According to ML-RPBE, the (021) surface of TaTc4Si2 (Cmmm) has an adsorption energy of Cl by RPBE of -1.63 eV.
At the ML model of the study of adsorption in HSE06+D4 (starting from r2SCAN's structures) level, the (101) face of In$_{2}$NY$_{4}$ (I4/mmm, no. 139) shows an adsorption energy of CO by HSE06+D4 of -2.47 eV.
At the ML-RPBE level, the (11$\bar{2}$0) face of YZn$_{9}$Zr$_{2}$ (R$\bar{3}$m, no. 166) shows an adsorption energy of N by RPBE of -1.49 eV.
At the ML-DFT-r2SCAN level, the (01$\bar{1}$2) face of B$_{2}$CdO$_{6}$Ti (R$\bar{3}$, no. 148) shows an adsorption energy of H by r2SCAN of 0.35 eV.
At the ML-BEEF-vdW, on RPBE's structures level, the (-211) surface of CuNi3O6 (P-1) shows an adsorption energy of CO by BEEF-vdW of -0.67 eV.
At the ML-DFT-r2SCAN level, the (11$\bar{2}$1) face of AgAlSn (P$\bar{6}$2m, no. 189) shows an adsorption energy of CO by r2SCAN of -0.62 eV.
According to ML-DFT-r2SCAN, the (11$\bar{2}$0) face of Ag$_{3}$CdSr$_{8}$Zn$_{3}$Zr (P6$_{3}$mc, no. 186) has an adsorption energy of O by r2SCAN of -2.78 eV.
According to ML-RPBE, the (100) face of AgFe$_{5}$Rh$_{6}$ (Immm, no. 71) has an adsorption energy of H by RPBE of -0.48 eV.
At the ML-RPBE level, the (010) surface of Sc2Ni3Al5 (Cmc21) shows an adsorption energy of S by RPBE of -2.68 eV.
According to ML-BEEF-vdW, on RPBE's structures, the (110) surface of KTaSi6SbN12O (I-4) has an adsorption energy of H by BEEF-vdW of -1.33 eV.
According to ML-RPBE, the (001) face of Rh$_{5}$Zn$_{7}$ (C2/m, no. 12) has an adsorption energy of S by RPBE of -1.01 eV.
According to ML-BEEF-vdW, on RPBE's structures, the (110) InCu2BSe4 surface (#121) has an adsorption energy of S by BEEF-vdW of 0.18 eV.
According to ML-DFT-r2SCAN, the (123) surface of Sc6Ag5 (Immm) has an adsorption energy of CH3 by r2SCAN of -0.30 eV.
According to ML-DFT-r2SCAN, the (001) face of B$_{4}$FePr (I4/mmm, no. 139) has an adsorption energy of F by r2SCAN of -2.73 eV.
At the ML-RPBE level, the (310) surface of La5AuSn4 (I4/m) shows an adsorption energy of O by RPBE of -2.02 eV.
At the ML-BEEF-vdW, on RPBE's structures level, the (001) face of AlAs$_{2}$Ti$_{3}$ (P4/mmm, no. 123) shows an adsorption energy of O by BEEF-vdW of -0.83 eV.
According to ML-DFT-r2SCAN, the (210) face of MgO$_{4}$Ti$_{2}$ (P4$_{1}$, no. 76) has an adsorption energy of O by r2SCAN of -2.09 eV.
At the ML-RPBE level, the (01$\bar{1}$2) face of Co$_{3}$Se$_{8}$ (R$\bar{3}$, no. 148) shows an adsorption energy of O by RPBE of 1.80 eV.
According to ML-RPBE, the (20$\bar{1}$) face of Si$_{5}$Y (Cm, no. 8) has an adsorption energy of CH3 by RPBE of 0.11 eV.
According to an ML model of the study of adsorption in HSE06 (starting from r2SCAN's structures), the (01-12) surface of CoGaGe (R-3m) has an adsorption energy of OH by HSE06 of -0.18 eV.
At the ML-RPBE level, the (311) surface of MoC (Fm-3m) shows an adsorption energy of H by RPBE of -0.27 eV.
According to ML-RPBE, the (11-20) surface of Ni15Se19 (R-3c) has an adsorption energy of O by RPBE of 1.48 eV.
According to an ML model of the study of adsorption in HSE06 (starting from r2SCAN's structures), the (301) face of I$_{5}$InPb$_{2}$ (I4/mcm, no. 140) has an adsorption energy of H by HSE06 of 1.18 eV.
According to an ML model of the study of adsorption in HSE06+D4 (starting from r2SCAN+rVV10's structures), the (100) face of AuRh (Cmcm, no. 63) has an adsorption energy of CO by HSE06+D4 of -1.66 eV.